Predictions of a model fitted to DFT for materials that may not exist (not calculations)

Q: What does ML-DFT-HSE06 give for AlCuGeS4 in I-4?
A: The optical dielectric constant is 5.6.

Task: estimate the ML-DFT-HSE06 result for VSi2O6 in Pbca.
Answer: optical dielectric constant 3.3

Q: What does ML-DFT-HSE06 give for Fe7O9F3 in R3?
A: The optical dielectric constant is 4.9.

Task: estimate the ML-r²SCANh result for Ag3Ba2S3ClO12 in Cm.
Answer: optical dielectric constant 2.8

Task: estimate the ML-DFT-HSE06 result for Sn5Ca3Ba8Se12S4 in R3c.
Answer: optical dielectric constant 6.7

Q: What does ML-DFT-r2SCAN give for K2Al7AgSe4S8 in I-4?
A: The ion-clamped dielectric constant (r²SCAN) is 4.3.

Task: estimate the ML-r²SCAN and HSE06 result for GdLuS2O2 in P-1.
Answer: optical dielectric constant 5.2

Task: estimate the ML-DFT-HSE06 result for TlK4HCl2F2 in P2.
Answer: optical dielectric constant 2.5

Task: estimate the ML-DFT-HSE06 result for C8H14CdO12 in P-1.
Answer: optical dielectric constant 2.6

Task: estimate the ML-DFT-r2SCAN result for CdRb2GeO4 in I-4.
Answer: optical dielectric constant 3.0

Q: What does ML-DFT-r2SCAN give for Nb3O5 in Cc?
A: The optical dielectric constant is 14.

Q: What does ML-DFT-r2SCAN give for Pb3LuScO9 in P2_1?
A: The ion-clamped dielectric constant (r²SCAN) is 5.7.